Estimated by a model fitted to DFT

formula	symmetry	case	theory	result
HfO2	Pca21	Si at an O site paired with a Hf vacancy	ML-estimated HSE06	binding energy (positive if they attract) (Si_O(+4) + v_Hf(-4) → Si_O–v_Hf(0)) 5.66 eV
crystalline InGaZnO4, with Ga and Zn ordered in rows	-	first-neighbour pair formed by the Sc-on-Zn substitution and one Be atom in an interstitial position	ML-HSE06	complex binding energy with E_F at the conduction band's bottom -0.57 eV
wurtzite AlN	P63mc	As at a N site paired with a vacant N site	ML-predicted HSE06	fixed-charge binding energy for As_N(0) + v_N(-2) → As_N–v_N(-2) 1.26 eV
3C-SiC	F-43m	complex of B in place of one C atom and a Sc atom occupying a C site	estimated HSE06	binding energy associated with B_C(0) + Sc_C(+2) → B_C–Sc_C(+2) 1.29 eV
B3 AlAs	-	zinc on the aluminum site paired with the arsenic vacancy	ML-estimated HSE06	binding energy with pair and constituents neutral 2.36 eV
α-Al2O3	-	W substituting for Al in the first coordination shell of a single Mg atom replacing Al	estimated HSE06	binding energy (positive if they attract) (Mg_Al(-1) + W_Al(-2) → Mg_Al–W_Al(-3)) -0.75 eV
zinc-blende GaAs	-	As_Ga-Ti_Ga complex	ML-predicted HSE06	complex binding energy with E_F at the valence band's top -0.54 eV
β-Ga2O3	C2/m	complex of a germanium atom occupying a gallium site and substitutional rhenium on the gallium sublattice	ML-HSE06	binding energy (positive if they attract) (between neutral defects) 0 eV